Estimated by a model fitted to DFT

At the estimated hybrid DFT (HSE06) level, the Cl–As complex (Cl$_{C}$–As$_{C}$) in diamond (carbon) shows a binding energy (Fermi energy at the valence band edge, energy cost of separating the pair) of -3.13 eV.

According to estimated hybrid DFT (HSE06), Na on In's site next to Y on In's site in bixbyite In2O3 (Ia-3) has a binding energy (Fermi energy at the conduction band edge, energy cost of separating the pair) of 0.04 eV.

According to estimated hybrid DFT (HSE06), the Sn–B complex (Sn$_{Ti}$–B$_{Ti}$) in rutile titanium dioxide has a binding energy ((B$_{Ti}$–Sn$_{Ti}$)$^{×}$ from B$_{Ti}^{×}$ + Sn$_{Ti}^{×}$, energy cost of separating the pair) of 0.09 eV.

According to ML-estimated hybrid DFT (HSE06), the Y–P complex (Y$_{Si}$–P$_{Si}$) in α-quartz silica has a binding energy ((P$_{Si}$–Y$_{Si}$)′′ from P$_{Si}$′ + Y$_{Si}$′, energy cost of separating the pair) of 0.35 eV.

According to surrogate hybrid DFT (HSE06), the N–Al complex (N$_{O}$–Al$_{Ga}$) in monoclinic gallium oxide has a binding energy (neutral pair from neutral constituents, energy cost of separating the pair) of -0.21 eV.

At the estimated hybrid DFT (HSE06) level, the Si–Lu complex (Si$_{Al}$–Lu$_{Al}$) in alpha-alumina shows a binding energy ((Lu$_{Al}$–Si$_{Al}$)$^{•}$ from Lu$_{Al}^{×}$ + Si$_{Al}^{•}$, energy cost of separating the pair) of 0.11 eV.

At the ML-hybrid DFT (HSE06) level, the H–P complex (H$_{i}$–P$_{N}$) in c-boron nitride shows a binding energy ((P$_{N}$–H$_{i}$)$^{•}$ from P$_{N}^{×}$ + H$_{i}^{•}$, energy cost of separating the pair) of 0.66 eV.

According to surrogate hybrid DFT (HSE06), the vacancy–Mg complex (V$_{Ge}$–Mg$_{Ge}$) in zinc blende SiGe (chemically ordered alloy) has a binding energy ((Mg$_{Ge}$–V$_{Ge}$)$^{×}$ from Mg$_{Ge}^{×}$ + V$_{Ge}^{×}$, energy cost of separating the pair) of 1.47 eV.

At the ML-hybrid DFT (HSE06) level, the Cr–C complex (Cr$_{i}$–C$_{O}$) in m-hafnium oxide shows a binding energy (neutral pair from neutral constituents, energy cost of separating the pair) of 3.36 eV.

At the surrogate hybrid DFT (HSE06) level, Re on Hf's site next to a vacancy of Zr in HfZrO4 (Pc) (an ordered alloy) shows a binding energy ((Re$_{Hf}$–V$_{Zr}$)′′′′′′ from Re$_{Hf}$′′ + V$_{Zr}$′′′′, energy cost of separating the pair) of -0.81 eV.

At the ML-estimated hybrid DFT (HSE06) level, the Hf–F complex (Hf$_{Ga}$–F$_{N}$) in gallium nitride (GaN) shows a binding energy ((F$_{N}$–Hf$_{Ga}$)$^{•}$ from F$_{N}^{×}$ + Hf$_{Ga}^{•}$, energy cost of separating the pair) of 0.52 eV.

At the ML-predicted hybrid DFT (HSE06) level, Mn on Mo's site next to Ta on Mo's site in 2H-MoS2 (P63/mmc) shows a binding energy (Fermi energy at mid-gap, energy cost of separating the pair) of 0.03 eV.

At the ML-estimated hybrid DFT (HSE06) level, the Ti–Nb complex (Ti$_{Zr}$–Nb$_{Zr}$) in baddeleyite (zirconia) shows a binding energy ((Nb$_{Zr}$–Ti$_{Zr}$)$^{×}$ from Nb$_{Zr}^{•}$ + Ti$_{Zr}$′, energy cost of separating the pair) of 0.28 eV.

According to ML-estimated hybrid DFT (HSE06), the Fe–Be complex (Fe$_{C}$–Be$_{Si}$) in 4H-silicon carbide has a binding energy ((Be$_{Si}$–Fe$_{C}$)$^{•}$ from Be$_{Si}$′ + Fe$_{C}^{••}$, energy cost of separating the pair) of 3.11 eV.

According to surrogate hybrid DFT (HSE06), the Nb–F complex (Nb$_{W}$–F$_{Se}$) in 2H-tungsten diselenide has a binding energy ((F$_{Se}$–Nb$_{W}$)′ from F$_{Se}^{×}$ + Nb$_{W}$′, energy cost of separating the pair) of 0.41 eV.

At the ML-estimated hybrid DFT (HSE06) level, the P–C complex (P$_{N}$–C$_{Si}$) in beta-silicon nitride shows a binding energy (Fermi energy at the valence band edge, energy cost of separating the pair) of 2.9 eV.

At the ML-hybrid DFT (HSE06) level, the Nb–La complex (Nb$_{Cu}$–La$_{Cu}$) in cuprite (cuprous oxide) shows a binding energy (Fermi energy at mid-gap, energy cost of separating the pair) of -0.2 eV.

According to ML-estimated hybrid DFT (HSE06), the Ni–S complex (Ni$_{i}$–S$_{Si}$) in silicon (Si) has a binding energy ((S$_{Si}$–Ni$_{i}$)$^{•}$ from S$_{Si}^{•}$ + Ni$_{i}^{×}$, energy cost of separating the pair) of 0.2 eV.

According to ML-predicted hybrid DFT (HSE06), the vacancy–N complex (V$_{Si}$–N$_{O}$) in disilicon dinitride oxide (Si$_{2}$N$_{2}$O) (Cmc2$_{1}$) has a binding energy ((N$_{O}$–V$_{Si}$)′′′′′ from N$_{O}$′ + V$_{Si}$′′′′, energy cost of separating the pair) of -2.09 eV.

At the surrogate hybrid DFT (HSE06) level, the vacancy–Ga complex (V$_{Zn}$–Ga$_{Zn}$) in zinc selenide (ZnSe) shows a binding energy (Fermi energy at mid-gap, energy cost of separating the pair) of 0.88 eV.

At the ML-estimated hybrid DFT (HSE06) level, the Sb–Cl complex (Sb$_{In}$–Cl$_{P}$) in indium phosphide (InP) shows a binding energy ((Cl$_{P}$–Sb$_{In}$)$^{•}$ from Cl$_{P}^{×}$ + Sb$_{In}^{•}$, energy cost of separating the pair) of 0.86 eV.

At the ML-hybrid DFT (HSE06) level, the Cr–Si complex (Cr$_{i}$–Si$_{As}$) in aluminum arsenide (AlAs) shows a binding energy (neutral pair from neutral constituents, energy cost of separating the pair) of 2.1 eV.

According to estimated hybrid DFT (HSE06), interstitial Be next to interstitial Na in rutile GeO2 (P42/mnm) has a binding energy ((Be$_{i}$–Na$_{i}$)$^{•••}$ from Be$_{i}^{••}$ + Na$_{i}^{•}$, energy cost of separating the pair) of -0.5 eV.

At the ML-predicted hybrid DFT (HSE06) level, the Te–Hf complex (Te$_{N}$–Hf$_{Al}$) in aluminum nitride (AlN) shows a binding energy ((Hf$_{Al}$–Te$_{N}$)$^{•}$ from Hf$_{Al}^{×}$ + Te$_{N}^{•}$, energy cost of separating the pair) of 0.6 eV.

At the ML-estimated hybrid DFT (HSE06) level, Si on Be's site next to interstitial O in wurtzite BeO (P63mc) shows a binding energy ((Si$_{Be}$–O$_{i}$)′′′′ from Si$_{Be}$′′ + O$_{i}$′′, energy cost of separating the pair) of 0.67 eV.

According to surrogate hybrid DFT (HSE06), the O–Zn complex (O$_{i}$–Zn$_{Ge}$) in germanium (Ge) has a binding energy (Fermi energy at mid-gap, energy cost of separating the pair) of 0.03 eV.

At the ML-estimated hybrid DFT (HSE06) level, the Si–O complex (Si$_{Te}$–O$_{Te}$) in zinc telluride (ZnTe) shows a binding energy (Fermi energy at the valence band edge, energy cost of separating the pair) of 0.25 eV.

According to estimated hybrid DFT (HSE06), the C–Mg complex (C$_{i}$–Mg$_{B}$) in c-boron arsenide has a binding energy ((Mg$_{B}$–C$_{i}$)$^{•}$ from Mg$_{B}$′ + C$_{i}^{••}$, energy cost of separating the pair) of 1.58 eV.

According to ML-predicted hybrid DFT (HSE06), the Li–As complex (Li$_{i}$–As$_{Sn}$) in tetragonal rutile tin dioxide has a binding energy (neutral pair from neutral constituents, energy cost of separating the pair) of 0.95 eV.

At the surrogate hybrid DFT (HSE06) level, the Cu–C complex (Cu$_{i}$–C$_{La}$) in hexagonal lanthanum oxide (P$\bar{3}$m1) shows a binding energy ((C$_{La}$–Cu$_{i}$)′′′′ from C$_{La}$′′′′′ + Cu$_{i}^{•}$, energy cost of separating the pair) of 2.51 eV.

According to ML-hybrid DFT (HSE06), the Zn–Re complex (Zn$_{Ga}$–Re$_{Ga}$) in gallium arsenide (GaAs) has a binding energy ((Re$_{Ga}$–Zn$_{Ga}$)$^{•}$ from Re$_{Ga}^{••}$ + Zn$_{Ga}$′, energy cost of separating the pair) of 0.54 eV.